# Neural-network predictions (not calculations)

tetragonal cesium zinc fluoride Cs₃ZnF₅ [I4/mcm] by ML-r2SCAN => shear modulus 11.9 GPa
rhombohedral calcium tin selenide CaSn₄Se₅ [R-3m], neutral selenium-site vacancy, Se-rich chemical potentials by ML-r2SCAN => formation energy 2.59 eV
a-ScO₁.₀₉N₀.₂₇ on top of 4H-SiC by ML-r2SCAN with hybrid band edges (remark: a learned potential made the glass; this method failed a lab check) => electron barrier 0.17 eV
Pt₃In on top of AlGaAs₂(001) by ML-r2SCAN => interface energy 0.09 J/m²
Gd2S3 [P21/m], (101) surface, from the bulk band edges by ML-r2SCAN+rVV10 => ionization energy 6.34 eV
rhombohedral Rb₂B₆PbO₁₁ [R3m] by ML-r2SCAN (remark: without LO-TO splitting) => highest zone-center phonon frequency 1518 cm-1
orthorhombic tantalum aluminum silicide TaAl₂Si [Pmma], (001) face by an ML model of the study of adsorption in HSE06+D4 (starting from r2SCAN+rVV10's structures) => adsorption energy of CO by HSE06+D4 -0.93 eV
amorphous Lu91Te9 oxide by ML-r2SCAN (remark: a learned potential made the glass) => static dielectric constant 15.7
tetragonal KNaCdSiO₄ [I-4] by ML-HSE06 => electronic permittivity 2.75
GaSb₀.₈₁₂₅As₀.₁₈₇₅/In₀.₅Al₀.₃₇₅Ga₀.₁₂₅As heterojunction, (001) orientation, at the in-plane lattice constant of InP by ML-HSE06 with spin–orbit coupling (remark: this method failed a lab check) => hole barrier from the first layer into the second 0.90 eV
GaSb₀.₆₂₅P₀.₃₇₅/In₀.₅Al₀.₅As₀.₃₁₂₅P₀.₆₈₇₅ heterojunction, (110) orientation, at the in-plane lattice constant of InP by ML-HSE06 with spin–orbit coupling (remark: this method failed a lab check) => hole barrier from the first layer into the second 0.86 eV
Pt₃Pb on top of GaN(000-1) by ML-r2SCAN with HSE06 band edges (remark: this method failed a lab check) => electron barrier 1.76 eV
Hg₀.₁₂₅Zn₀.₅Mg₀.₃₇₅S₀.₃₇₅Se₀.₆₂₅/In₀.₂₅Al₀.₇₅As₀.₁₂₅P₀.₈₇₅ heterojunction, (001) orientation, at the in-plane lattice constant of GaAs by ML-HSE06 with spin–orbit coupling (remark: this method failed a lab check) => hole barrier from the first layer into the second -0.53 eV
monoclinic zinc manganese vanadium nitride Zn₃MnVN₄ [P2] by ML-r2SCAN => formation energy -0.46 eV/atom
orthorhombic CaSbSe₂Cl [Pnma], (101) face by ML-r2SCAN+rVV10 => ionization energy 5.74 eV
tetragonal Pt-Cu-Sn compound Pt₅Cu₂Sn [P4/mmm] by ML-r2SCAN => plasma frequency 4.62 eV
amorphous In78Zn14Se8 oxide by ML-r2SCAN+rVV10 (remark: a learned potential made the glass) => density 6.58 g/cm³
tetragonal Sr₃MgGe₂O₈ [I-42d] by ML-r2SCAN => mean electron effective mass 0.42 m_e
orthorhombic Ba-Mg-In compound BaMg₅In₂ [Immm] by ML-r2SCAN => formation energy -0.24 eV/atom
In₀.₁₈₇₅Ga₀.₈₁₂₅As₀.₆₈₇₅Sb₀.₃₁₂₅/Al₀.₀₆₂₅In₀.₉₃₇₅P heterojunction, (001) orientation, at the in-plane lattice constant of In₀.₅₆₂₅Ga₀.₄₃₇₅As by ML-HSE06 with spin–orbit coupling (remark: this method failed a lab check) => hole barrier from the first layer into the second 0.75 eV
Mg3In5Ga3 [P-62m] by ML-r2SCAN => bulk modulus 48.6 GPa
In0.125Al0.6875Ga0.1875P/In0.5Ga0.5As0.3125P0.6875 on GaAs0.5P0.5(110) by ML-HSE06 with spin–orbit coupling (remark: this method failed a lab check) => hole barrier from the first layer into the second -0.78 eV
BeSiN2 [I-42d], As on Si's site by ML-DD-RSH-CAM (remark: further charges may be stable) => transition level above valence band (+1/0) 5.13 eV
Th8MnCo7Ge8 [P63/mmc] by ML-r2SCAN => shear modulus 46.5 GPa